Estimates from a network trained on simulations for real and hypothetical materials (not first-principles results).

We ran ML-r2SCAN with HSE06's shift on melt-quenched amorphous AgTe (atomic ratio Ag:Te = 26:74) (remark: a learned potential made the glass; this method failed a lab check) and found that its predicted E_Tauc is 0.4 eV. We ran ML-r2SCAN with HSE06's shift on amorphous Si43Hf35Al22 oxynitride with 14% N (remark: a learned potential made the glass; this method failed a lab check) and found that its predicted E_Tauc is 4.9 eV. When amorphous Sb49S51 is calculated with ML-r2SCAN with HSE06's shift (remark: a learned potential made the glass; this method failed a lab check), the predicted E_Tauc is 1.2 eV. We ran ML-r2SCAN with HSE06's shift on melt-quenched amorphous Ta–B–Ti–O (19.1 at.% Ta, 9.9 at.% B, 2.9 at.% Ti and 68.2 at.% O) (remark: a learned potential made the glass; this method failed a lab check) and found that its predicted E_Tauc is 4.6 eV. When melt-quenched amorphous Si–B–Zr–Al–O (24.2 at.% Si, 6.2 at.% B, 3.1 at.% Zr, 1 at.% Al and 65.5 at.% O) is calculated with ML-r2SCAN with HSE06's shift (remark: a learned potential made the glass; this method failed a lab check), the predicted E_Tauc is 6.3 eV. We ran ML-r2SCAN with HSE06's shift on melt-quenched amorphous Al–Y–O–N (37.3 at.% Al, 4.6 at.% Y, 48.8 at.% O and 9.3 at.% N) (remark: a learned potential made the glass; this method failed a lab check) and found that its predicted E_Tauc is 5.0 eV. We ran ML-r2SCAN with HSE06's shift on amorphous Ta50Ti42Ge8 oxide (remark: a learned potential made the glass; this method failed a lab check) and found that its predicted E_Tauc is 4.3 eV. When melt-quenched amorphous Al–Si–Hf–O–N (34.1 at.% Al, 5.2 at.% Si, 4.4 at.% Hf, 28.1 at.% O and 28.1 at.% N) is calculated with ML-r2SCAN with HSE06's shift (remark: a learned potential made the glass; this method failed a lab check), the predicted E_Tauc is 4.3 eV. When amorphous Sr63Ta37 oxide is calculated with ML-r2SCAN with HSE06's shift (remark: a learned potential made the glass; this method failed a lab check), the predicted E_Tauc is 5.1 eV. We ran ML-r2SCAN with HSE06's shift on melt-quenched amorphous Al–B–Ti–O (21.5 at.% Al, 12.9 at.% B, 4.7 at.% Ti and 60.9 at.% O) (remark: a learned potential made the glass; this method failed a lab check) and found that its predicted E_Tauc is 4.3 eV. We ran ML-r2SCAN with HSE06's shift on melt-quenched amorphous La–Hf–Al–O–N (23.5 at.% La, 14.6 at.% Hf, 4.7 at.% Al, 28.6 at.% O and 28.6 at.% N) (remark: a learned potential made the glass; this method failed a lab check) and found that its predicted E_Tauc is 3.1 eV. We ran ML-r2SCAN with HSE06's shift on melt-quenched amorphous Hf–La–Ti–O (20.6 at.% Hf, 9.4 at.% La, 4.9 at.% Ti and 65.1 at.% O) (remark: a learned potential made the glass; this method failed a lab check) and found that its predicted E_Tauc is 4.5 eV.